## Ru2CrMg (P1)
ML-r²SCAN results
longitudinal sound velocity: 5.89 km s⁻¹

## La2Zr2O5Se2 (I4/mmm)
ML-r²SCAN results
longitudinal sound velocity: 5.53 km s⁻¹

## BaGe(AlO3)2 (R-3, rhombohedral)
ML-r²SCAN results
longitudinal sound velocity: 6.47 km s⁻¹

## RbPr2Ti2Bi2O12 (C2/c, monoclinic)
ML-r²SCAN results
longitudinal sound velocity: 5.23 km s⁻¹

## BaSeO2 (I4/m, tetragonal)
ML-r²SCAN+U results
longitudinal sound velocity: 3.74 km s⁻¹

## Ti13Ir3 (Amm2, orthorhombic)
ML-r²SCAN results
longitudinal sound velocity: 5.31 km s⁻¹

## Mg2GaSn2 (P4/mbm)
ML-r²SCAN results
longitudinal sound velocity: 3.40 km s⁻¹

## FeBiC13 (P6/mmm, hexagonal)
ML-r²SCAN+rVV10 results
longitudinal sound velocity: 7.60 km s⁻¹

## HoBeAgHg3S6 (P-4b2, tetragonal)
ML-r²SCAN+rVV10 results
longitudinal sound velocity: 3.66 km s⁻¹

## BaCa2Sn8Mo5 (R3m, rhombohedral)
ML-r²SCAN results
longitudinal sound velocity: 4.39 km s⁻¹

## Ac2PtSn6 (Cmmm)
ML-r²SCAN results
longitudinal sound velocity: 3.53 km s⁻¹

## Cu2MnSnTe2Po2 (C2)
ML-r²SCAN+rVV10 results
longitudinal sound velocity: 3.31 km s⁻¹

## VMnMo2 (P4/mmm, tetragonal)
ML-r²SCAN results
longitudinal sound velocity: 5.98 km s⁻¹

## CaLaNO (R3m, rhombohedral)
ML-r²SCAN results
longitudinal sound velocity: 5.76 km s⁻¹

## K3CaY3Te7 (R3m)
ML-r²SCAN+rVV10 results
longitudinal sound velocity: 3.66 km s⁻¹

## Sr2PdCuGe4 (Amm2)
ML-r²SCAN results
longitudinal sound velocity: 4.32 km s⁻¹

## BiZnGa2Al (I-4m2, tetragonal)
ML-r²SCAN results
longitudinal sound velocity: 3.75 km s⁻¹

## La2Pt6Si (C2/m, monoclinic)
ML-r²SCAN results
longitudinal sound velocity: 3.96 km s⁻¹

## RhGaO3 (R-3c)
ML-r²SCAN results
longitudinal sound velocity: 7.15 km s⁻¹

## Hf3NiIr2InMg2 (Amm2)
ML-r²SCAN results
longitudinal sound velocity: 4.23 km s⁻¹

## ZnCdCuAs2 (I-4m2, tetragonal)
ML-r²SCAN results
longitudinal sound velocity: 3.85 km s⁻¹

## Ca2CuSiGe3Au3 (R3m)
ML-r²SCAN results
longitudinal sound velocity: 3.73 km s⁻¹

## Nb2V3Mo2 (R-3m)
ML-r²SCAN results
longitudinal sound velocity: 5.69 km s⁻¹

## Na2Zr3OF12 (R-3m, rhombohedral)
ML-r²SCAN results
longitudinal sound velocity: 5.62 km s⁻¹

## Nb2Fe3Pt3 (Pmmm, orthorhombic)
ML-r²SCAN results
longitudinal sound velocity: 5.09 km s⁻¹

## LaThCo4 (I-43m, cubic)
ML-r²SCAN results
longitudinal sound velocity: 3.76 km s⁻¹

## Sc3Zr2TaN6 (C2/m)
ML-r²SCAN results
longitudinal sound velocity: 8.33 km s⁻¹

## NiIrSb2 (Pnnm)
ML-r²SCAN results
longitudinal sound velocity: 4.47 km s⁻¹

## Mg6GaSb (P4/mmm, tetragonal)
ML-r²SCAN results
longitudinal sound velocity: 4.98 km s⁻¹

## La3Ni2Zn (Pmma, orthorhombic)
ML-r²SCAN results
longitudinal sound velocity: 3.15 km s⁻¹

## LiBiC4O8 (Pnma, orthorhombic)
ML-r²SCAN results
longitudinal sound velocity: 3.88 km s⁻¹

## AlB (Cmcm, orthorhombic)
ML-r²SCAN results
longitudinal sound velocity: 9.67 km s⁻¹